Machine-learning estimates, not calculations

{"compound": "Fm-3m HfO2(111) on F-43m SiC(110)", "method": "ML-estimated r2SCAN+rVV10", "work of interfacial separation [J m-2]": 2.25}
{"compound": "CaSe(100) [Fm-3m]/ZnTe(110) [F-43m] junction", "method": "ML-estimated r2SCAN+rVV10", "work of interfacial separation [J m-2]": 0.42}
{"compound": "WN(10-12) [P-6m2]/GaAs(100) [F-43m] junction", "method": "ML-estimated r2SCAN+rVV10", "remark": "this method failed a lab check: work of separation", "work of interfacial separation [J m-2]": 3.16}
{"compound": "Be(10-10) [P63/mmc]/TiSb2(110) [I4/mcm] junction", "method": "ML-estimated r2SCAN+rVV10", "work of interfacial separation [J m-2]": 2.11}
{"compound": "TiSe(10-10) [P63/mmc]/Co(111) [Fm-3m] junction", "method": "ML-estimated r2SCAN+rVV10", "work of interfacial separation [J m-2]": 2.66}
{"compound": "Pm-3m ScPd3(110) on Pm-3n Mo3Si(110)", "method": "ML-estimated r2SCAN+rVV10", "work of interfacial separation [J m-2]": 4.5}
{"compound": "AlTi4N3(0001) [P63/mmc]/AuSn(0001) [P63/mmc] junction", "method": "ML-estimated r2SCAN+rVV10", "work of interfacial separation [J m-2]": 3.67}
{"compound": "Ni3B(001) [Pnma]/Cu3PSe4(110) [Pmn21] junction", "method": "ML-estimated r2SCAN+rVV10", "remark": "this method failed a lab check: work of separation", "work of interfacial separation [J m-2]": 2.23}